Estimated by a model fitted to DFT

Task: estimate the ML-predicted r2SCAN result for diffusing Sr interstitials [+2] in HfO2 (monoclinic).
Answer: migration barrier 2.56 eV

Q: What does estimated HSE06 give for migration of interstitial Bi in Y2O3 (space group Ia-3) (bixbyite, charge +3)?
A: The migration barrier is 1.73 eV.

Q: What does ML-predicted r2SCAN give for interstitial Al, q = +3 in ZrO2 (space group P21/c) (monoclinic)?
A: The activation energy for migration is 2.21 eV.

Q: What does ML-estimated HSE06 give for calcium migration by the interstitial mechanism in SiC (space group F-43m) (3C, charge +2)?
A: The activation energy for migration is 2.23 eV.

Q: What does ML-r2SCAN give for C migration by the interstitial mechanism in ZnO (space group P63mc) (wurtzite, charge 0)?
A: The activation energy for migration is 1.45 eV.

Q: What does ML-predicted HSE06 give for Cd substituting La and migrating via a La vacancy, q = -4 in hexagonal La2O3?
A: The migration enthalpy is 1.42 eV.

Q: What does ML-predicted r2SCAN give for Zr hopping via vacancies in ZnTe (space group F-43m) (zinc-blende, on Zn's site, paired with a vacancy of Zn, charge 0)?
A: The energy barrier for diffusion (excluding formation) is 1.46 eV.

Task: estimate the estimated HSE06 result for interstitial W with charge +3 in InGaZnO4 (space group P2/m) (ordered crystalline).
Answer: migration barrier 1.3 eV